Machine-learning estimates, not calculations

MoTe2 (0001) (P6_3/mmc) with a LaZn5 (0001) (P6/mmm) overlayer by ML-predicted r2SCAN+rVV10 (remark: this method failed a lab check: work of separation) => interfacial work of separation 0.7 J/m^2
Y3Ge5 (010) (Fdd2) with a NiMnSb (111) (F-43m) overlayer by ML-predicted r2SCAN+rVV10 => interfacial work of separation 2.2 J/m^2
YPO4 (110) (I4_1/amd) with a TaN (10-10) (P-62m) overlayer by ML-predicted r2SCAN+rVV10 (remark: this method failed a lab check: work of separation) => interfacial work of separation 2.4 J/m^2
CsCl (100) (Pm-3m) with a W2B (211) (I4/mcm) overlayer by ML-predicted r2SCAN+rVV10 (remark: this method failed a lab check: work of separation) => interfacial work of separation 0.7 J/m^2
Fm-3m AcH2(111) on I4/mmm NbGa3(101) by ML-predicted r2SCAN+rVV10 => interfacial work of separation 2 J/m^2
R3m ZrCl2(0001) on Pbam Ca2SnO4(010) by ML-predicted r2SCAN+rVV10 => interfacial work of separation 0.4 J/m^2
PtS (101) (P4_2/mmc) with a Ni (100) (Fm-3m) overlayer by ML-predicted r2SCAN+rVV10 (remark: this method failed a lab check: work of separation) => interfacial work of separation 2.9 J/m^2
Sr3P2O8 (01-15) (R-3m) with a Zn (10-10) (P6_3/mmc) overlayer by ML-predicted r2SCAN+rVV10 (remark: this method failed a lab check: work of separation) => interfacial work of separation 0.7 J/m^2
Ti (0001)/BaF2 (111) (fluorite type) stack by ML-predicted r2SCAN+rVV10 (remark: this method failed a lab check: a work of adhesion's change between two substrates) => interfacial work of separation 1 J/m^2
HfSiS (001) (P4/nmm) with an YPt2 (110) (Fd-3m) overlayer by ML-predicted r2SCAN+rVV10 => interfacial work of separation 1.2 J/m^2
KH (110) (Fm-3m) with a TiO2 (100) (P4_2/mnm) overlayer by ML-predicted r2SCAN+rVV10 => interfacial work of separation 0.5 J/m^2
MgAg (100) (Pm-3m) with a NbTe4 (100) (P4/mcc) overlayer by ML-predicted r2SCAN+rVV10 => interfacial work of separation 1.6 J/m^2
BaTiO3 (11-20) (R3m) with a Te3SeO8 (001) (P-1) overlayer by ML-predicted r2SCAN+rVV10 => interfacial work of separation 0.5 J/m^2
GaP (110) (F-43m) with a ZnSe (110) (F-43m) overlayer by ML-predicted r2SCAN+rVV10 => interfacial work of separation 1.6 J/m^2
In (101)/MoSi2 (110) (molybdenum disilicide type) stack by ML-predicted r2SCAN+rVV10 (remark: this method has passed no lab check, and failed one on pairs that react) => interfacial work of separation 1.6 J/m^2
SiS2 (100) (Ibam) with a Hf (0001) (P6_3/mmc) overlayer by ML-predicted r2SCAN+rVV10 (remark: this method failed a lab check: work of separation) => interfacial work of separation 2.4 J/m^2
Ag (100) (Fm-3m) with a CuAu (101) (P4/mmm) overlayer by ML-predicted r2SCAN+rVV10 => interfacial work of separation 2.3 J/m^2
MgGeAs2 (001) (I-42d) with a Ga2O3 (100) (C2/m) overlayer by ML-predicted r2SCAN+rVV10 => interfacial work of separation 0.6 J/m^2
KBiS2 (10-14) (R-3m) with a LiGa (110) (Fd-3m) overlayer by ML-predicted r2SCAN+rVV10 (remark: this method failed a lab check: work of separation) => interfacial work of separation 0.9 J/m^2
Ir (111) (Fm-3m) with a CuAl2 (211) (I4/mcm) overlayer by ML-predicted r2SCAN+rVV10 => interfacial work of separation 4.7 J/m^2
Ba2HfS4 (001) (I4/mmm) with a PtTe (0001) (R-3m) overlayer by ML-predicted r2SCAN+rVV10 (remark: this method failed a lab check: work of separation) => interfacial work of separation 0.4 J/m^2
P4/mmm MnPd(110) on Fm-3m Ir2P(110) by ML-predicted r2SCAN+rVV10 => interfacial work of separation 3.6 J/m^2
RuO2 (100) (P4_2/mnm) with a Ti2GaC (0001) (P6_3/mmc) overlayer by ML-predicted r2SCAN+rVV10 => interfacial work of separation 5.5 J/m^2
Pmmn Cu3Sn(100) on Fd-3m LuIr2(111) by ML-predicted r2SCAN+rVV10 => interfacial work of separation 3.2 J/m^2
CaMg2Bi2 (0001) (P-3m1) with a CuAl (10-1) (C2/m) overlayer by ML-predicted r2SCAN+rVV10 (remark: this method failed a lab check: work of separation) => interfacial work of separation 1.6 J/m^2
MnGa (001) (P4/mmm) with a PdSb2 (100) (Pa-3) overlayer by ML-predicted r2SCAN+rVV10 => interfacial work of separation 2.4 J/m^2
Ti3InN (111) (Pm-3m) with an Yb (111) (Fm-3m) overlayer by ML-predicted r2SCAN+rVV10 => interfacial work of separation 2.1 J/m^2
Na (110)/BaWO4 (001) (scheelite type) stack by ML-predicted r2SCAN+rVV10 (remark: this method failed a lab check: a work of adhesion's change between two substrates) => interfacial work of separation 0.5 J/m^2
P4/n SrBr2(100) on Fm-3m Rb2PtCl6(111) by ML-predicted r2SCAN+rVV10 => interfacial work of separation 0.4 J/m^2
P-3m1 SnSe2(0001) on F-43m ZnS(110) by ML-predicted r2SCAN+rVV10 => interfacial work of separation 0.2 J/m^2
GaN (10-10) (P6_3mc) with a BiCuS2 (001) (Pnma) overlayer by ML-predicted r2SCAN+rVV10 => interfacial work of separation 0.8 J/m^2
MgF2 (110) (P4_2/mnm) with a PdHg (101) (P4/mmm) overlayer by ML-predicted r2SCAN+rVV10 (remark: this method failed a lab check: work of separation) => interfacial work of separation 0.4 J/m^2